Machine-learning estimates, not calculations

## Cmcm YGe(010) on Pm-3m HoHg(110)
surrogate r2SCAN+rVV10 results
ideal work of separation (W_sep): 1.95 J/m2

## Ba(110) on MoSi-ended Mo3Si(001) (A15 structure)
surrogate r2SCAN+rVV10 results
remark: this method has passed no lab check, and failed one on pairs that react
separation work: 2.03 J/m2

## monoclinic Nb2Se(100)/antifluorite K2Te(110)
surrogate r2SCAN+rVV10 results
remark: this method failed a lab check: work of separation
ideal work of separation (W_sep): 0.6 J/m2

## cubic ZrMo2(110)/CsCl-type ThTe(110)
surrogate r2SCAN+rVV10 results
ideal work of separation (W_sep): 2.9 J/m2

## Ce(111)/anatase-structured TiO2(101) interface
surrogate r2SCAN+rVV10 results
remark: this method failed a lab check: a work of adhesion's change between two substrates
separation work: 2.23 J/m2

## bcc Na(110)/cubic MgRh2O4(110)
surrogate r2SCAN+rVV10 results
remark: this method failed a lab check: work of separation
ideal work of separation (W_sep): 2.67 J/m2

## monoclinic BiO2(11-1)/zinc-blende AlSb(110)
surrogate r2SCAN+rVV10 results
ideal work of separation (W_sep): 1.98 J/m2

## cubic YPt3(110)/γ-AgI(110)
surrogate r2SCAN+rVV10 results
remark: this method failed a lab check: work of separation
ideal work of separation (W_sep): 1.62 J/m2

## CuPd(110)/B-terminated MgB2(0001) interface
surrogate r2SCAN+rVV10 results
remark: this method has passed no lab check, and failed one on pairs that react
separation work: 4.08 J/m2

## P63/mmc Dy(0001) on P63mc Ru7B3(11-20)
surrogate r2SCAN+rVV10 results
ideal work of separation (W_sep): 4.6 J/m2

## tetragonal Ta2Se(001)/SiO2(110) [I-42d]
surrogate r2SCAN+rVV10 results
remark: this method failed a lab check: work of separation
ideal work of separation (W_sep): 0.64 J/m2

## cubic Ba2MgWO6(110)/orthorhombic BaZnF4(010)
surrogate r2SCAN+rVV10 results
ideal work of separation (W_sep): 0.89 J/m2

## fcc Pt(111)/orthorhombic Mo2C(010)
surrogate r2SCAN+rVV10 results
ideal work of separation (W_sep): 4.75 J/m2

## AlB2-type ThNi2(10-10)/cubic Mo3Ga(100)
surrogate r2SCAN+rVV10 results
ideal work of separation (W_sep): 5.02 J/m2

## hexagonal NbN(10-10)/cubic BaSnO3(110)
surrogate r2SCAN+rVV10 results
remark: this method failed a lab check: work of separation
ideal work of separation (W_sep): 1.54 J/m2

## Pnma IrGe(101) on I41/a BaMoO4(101)
surrogate r2SCAN+rVV10 results
remark: this method failed a lab check: work of separation
ideal work of separation (W_sep): 0.51 J/m2

## P6/mmm NbAu2(10-11) on 4H SiC(10-10)
surrogate r2SCAN+rVV10 results
remark: this method failed a lab check: work of separation
ideal work of separation (W_sep): 3.1 J/m2

## tetragonal MoSi2(101)/monoclinic LaNbO4(110)
surrogate r2SCAN+rVV10 results
remark: this method failed a lab check: work of separation
ideal work of separation (W_sep): 0.87 J/m2

## AlB2-type YSi2(10-10)/cubic FeCo(110)
surrogate r2SCAN+rVV10 results
ideal work of separation (W_sep): 3.39 J/m2

## hexagonal Ti(0001)/cubic LaPd3(110)
surrogate r2SCAN+rVV10 results
ideal work of separation (W_sep): 4.1 J/m2

## PbFCl-type NdOCl(001)/cubic Ge(111)
surrogate r2SCAN+rVV10 results
ideal work of separation (W_sep): 0.38 J/m2

## Fm-3m CoSi2(110) on Pm-3m TmIn3(110)
surrogate r2SCAN+rVV10 results
ideal work of separation (W_sep): 2.34 J/m2

## Fm-3m Rh2P(111) on I4/mcm Zr2Si(001)
surrogate r2SCAN+rVV10 results
ideal work of separation (W_sep): 4.12 J/m2

## AuCu3-type TmIn3(110)/α-V2C(010)
surrogate r2SCAN+rVV10 results
ideal work of separation (W_sep): 3.02 J/m2